Estimated by a model fitted to DFT

* diamond cubic Si (Fd-3m), 1NN complex of Ti on the Si sublattice with the Na interstitial: estimated HSE06 neutral binding energy 0.18 eV
* hexagonal GaN, In atom occupying a Ga site paired with Re replacing a Ga atom: ML-predicted HSE06 charge-conserving binding energy for In_Ga(0) + Re_Ga(-1) → In_Ga–Re_Ga(-1) 0.04 eV
* molybdenite (MoS2) (P63/mmc), nearest-neighbour configuration of In on the Mo sublattice and substitutional Re on the Mo site: ML-estimated HSE06 energy gain upon In_Mo(-1) + Re_Mo(+1) → In_Mo–Re_Mo(0) 0.43 eV
* polar orthorhombic HfO2, nearest-neighbour pair of substitutional Re on the Hf site and substitutional Mg on the Hf site: ML-estimated HSE06 stabilization energy of the pair in Mg_Hf(-2) + Re_Hf(0) → Mg_Hf–Re_Hf(-2) 0.13 eV
* zinc-blende GaAs (F-43m), complex of Li in place of one Ga atom and N substituting for As: ML-estimated HSE06 neutral-state association energy 0.67 eV
* bixbyite In2O3, complex of Cl substituting for O and a Hf_In substitution: ML-HSE06 binding energy (positive if they attract) (Cl_O(+1) + Hf_In(+1) → Cl_O–Hf_In(+2)) -0.63 eV
* tetragonal rutile SnO2, complex of Ca substituting for Sn and Nb at a Sn site: surrogate HSE06 energy gain upon Ca_Sn(-2) + Nb_Sn(+1) → Ca_Sn–Nb_Sn(-1) 1.37 eV
* rock-salt MgO, Al_Mg-F_i complex: ML-HSE06 binding energy in the neutral charge state 5.98 eV
* 4H-SiC, Cu_Si-Sc_Si pair: estimated HSE06 binding energy (positive if they attract) (Fermi level at mid-gap) -0.37 eV
* monoclinic Ga2O3, Sn on Ga's site next to interstitial Cl: estimated HSE06 binding energy (attraction positive) for Sn_Ga(+1) + Cl_i(+1) → Sn_Ga–Cl_i(+2) -0.5 eV
* CaF2 (Fm-3m), Mo on Ca's site next to W on Ca's site: surrogate HSE06 binding energy for Mo_Ca(0) + W_Ca(-1) → Mo_Ca–W_Ca(-1) 1.42 eV
* HfZrO4 (Pc), first-neighbour pair formed by the Y-on-Hf substitution and Ca occupying one Zr site, an ordered alloy: ML-predicted HSE06 neutral complex dissociation energy 0.6 eV
* In0.5Ga0.5As, with In and Ga in alternate (001) planes (the real alloy is mostly random), Be_Ga-Zn_Ga complex: surrogate HSE06 binding energy (positive if they attract) (Be_Ga(-1) + Zn_Ga(-1) → Be_Ga–Zn_Ga(-2)) -0.29 eV
* C (Fd-3m), interstitial C immediately neighbouring an interstitial O atom: estimated HSE06 binding energy (positive if they attract) (C_i(-1) + O_i(0) → C_i–O_i(-1)) 3.78 eV
* wurtzite ZnO, Mg_Zn-N_O complex: surrogate HSE06 complex binding energy with E_F at mid-gap 0.01 eV